ML estimates for possibly hypothetical materials.

ML-r²SCAN+U run on triclinic Ca₂LaMoO₆ (P1̄) finished: density = 4.93 g/cm³
ML-r2SCAN run on orthorhombic LaMn₅P₃ (Cmcm) finished: density = 5.89 g/cm³
ML-r²SCAN+U run on triclinic Rb₄CuSi₂O₇ (P1̄) finished: density = 3.71 g/cm³
ML-r²SCAN+rVV10 run on tetragonal K₄Mg₃F₁₀ (I4/mmm) finished: density = 3.10 g/cm³
ML-r2SCAN run on KSc5N5 (P4/mmm) finished: density = 3.55 g/cm³
ML-r2SCAN run on trigonal Sr₄Sn₂N (P3̄) finished: density = 4.58 g/cm³
ML-r2SCAN run on cubic Np₃O₄ (I4̄3d) finished: density = 11.4 g/cm³
ML-PBEsol run on orthorhombic Ni₂Zn₆Te (Pmmm) finished: density = 7.46 g/cm³
ML-r2SCAN run on cubic LaIrB (P2₁3) finished: density = 9.8 g/cm³
ML-r²SCAN+rVV10 run on monoclinic Pb₅Hf₆SnO₁₈ (C2/m) finished: density = 10.0 g/cm³
ML-r2SCAN run on rhombohedral HgW₆S₈ (R3̄) finished: density = 9.08 g/cm³
ML-r²SCAN+rVV10 run on orthorhombic C₆H₆O₆Po (Pnnm) finished: density = 3.24 g/cm³
ML-r²SCAN+rVV10 run on AgReO2Cl4 (P-421m) finished: density = 4.30 g/cm³
ML-r2SCAN run on orthorhombic PtNb₂O₅ (Immm) finished: density = 7.22 g/cm³
ML-r²SCAN+rVV10 run on tetragonal K₂TlCuCl₅ (P4/mmm) finished: density = 3.62 g/cm³
ML-r2SCAN run on Sb3N4 (P4/mmm) finished: density = 6.44 g/cm³
ML-r2SCAN run on orthorhombic Y₇Al₁₆Sb (Amm2) finished: density = 3.93 g/cm³
ML-r²SCAN+U+rVV10 run on Bi2RuO5 (Pna21) finished: density = 8.86 g/cm³
ML-r²SCAN+rVV10 run on hexagonal La₄Zn₇CuNi₁₂ (P6₃/m) finished: density = 8.09 g/cm³
ML-r2SCAN run on tetragonal TaNb₂Au₄ (I4/mmm) finished: density = 15.5 g/cm³
ML-r2SCAN run on trigonal sodium stannate trihydrate (Na₂Sn(OH)₆) (P3̄1m) finished: density = 3.12 g/cm³
ML-r2SCAN run on tetragonal ZrTiAs₂ (P4/mmm) finished: density = 6.41 g/cm³
ML-r2SCAN run on Sr2YbPbO6 (Fm-3m) finished: density = 7.26 g/cm³
ML-r²SCAN+rVV10 run on tetragonal Ta₄AsS (P4mm) finished: density = 13.3 g/cm³